# A fitted model's guesses for materials that may not exist (not first-principles results)

Crystal; Symmetry; Case; Theory; Remark; Result
BaRe2O8 (barium perrhenate); P-3m1; (0001) face; ML-r²SCAN; -; ionization energy 8.4 eV
CsRb2MnO4; I-42m; (001) surface; ML-r2SCAN+U+rVV10; -; ionization energy 2.8 eV
CaYPd2In4; Amm2; -; ML-r²SCAN; -; estimated band gap 0.0 eV
CoGa/c-BN(001); -; -; ML-r2SCAN with HSE06 band edges; this method failed a lab check; electron barrier 3.2 eV
MnCrTl(PO4)3; R3c; -; ML-HSE06; -; electronic permittivity 3.7
La3Cu4Sn4; Immm; (001) face; ML-RPBE; -; adsorption energy of O by RPBE -1.7 eV
SrSiAs2; C2/c; (31-1) face; ML-r²SCAN; -; surface energy 0.6 J/m2
tetragonal K2PtCl4(201)/tetragonal ZnGa2S4(100) interface, lattice match 2; -; -; ML-r2SCAN+rVV10 with HSE06 band edges; -; valence offset (film less substrate) 1.6 eV
ZrO2-SiO2-Ta2O5 glass (37.4 mol% SiO2 and 17 mol% Ta2O5, balance ZrO2); -; -; ML-r2SCAN with HSE06's shift; "a learned potential made the glass; this method failed a lab check"; estimated Tauc gap 5.1 eV
NaBiTi2S6; I4mm; -; ML-r2SCAN, without spin-orbit coupling, over all directions; -; mean electron mass 1.1 m_e
rhombohedral Sb2TeSe2(0001) deposited on cubic BaSnO3(110), lattice match 4; -; -; ML-r2SCAN+rVV10; this method failed a lab check; work of separation 0.4 J/m²
UCoAl4; P-62m; -; ML-r²SCAN; -; estimated band gap 0.0 eV
Hf2NiMo3O12; P3_121; (01-12) face, from the bulk band edges; ML-r²SCAN; -; ionization energy 5.6 eV
CrTi on amorphous ZrO2; -; -; ML-r²SCAN; "a learned potential made the glass; this method failed a lab check"; effective work function 3.8 eV
rock-salt NdTe(100)/spinel MgIn2S4(100) stack; -; -; ML-r2SCAN+rVV10 with HSE06 band edges; "this method failed a lab check; 4f levels left out"; electron barrier 0.1 eV
Si37Ti63 glass (mass density 2.018 g cm⁻³); -; -; ML-r2SCAN+rVV10; a learned potential made the glass; Young's modulus 146 GPa
L12 VIr3(111) deposited on monoclinic Ni3Sn4(20-1); -; -; ML-r2SCAN+rVV10; this method failed a lab check; work of separation 3.3 J/m²
GaBO3 (gallium borate); Cmcm; (130) face; ML-r²SCAN; -; ionization energy 7.0 eV
Ga0.3125Al0.6875As/Al0.625Ga0.375As0.5625P0.4375 interface grown on GaP0.75Sb0.25(001); -; -; ML-HSE06 + SOC; this method failed a lab check; hole barrier from the first layer into the second 0.2 eV
Co(0001)–NbB(010) (CrB structure) interface; -; -; ML-r2SCAN+rVV10; this method failed a lab check; work of separation 4.4 J/m²
Ba2Cd6Ga3; P-62m; (10-10) face; ML-r²SCAN; -; work function 2.9 eV
NpSn2F8; C2/m; (100) face; ML-r2SCAN+rVV10; -; ionization energy 6.2 eV
AlRh4Te4S4; F-43m; -; ML-r2SCAN+rVV10; -; energy of formation -0.6 eV/atom
CdSn4O5; Pna2_1; -; ML-r²SCAN; -; estimated band gap 1.6 eV